- (0001) KO₃Ta surface [R-3]: ML-r2SCAN ionization potential 4.1 eV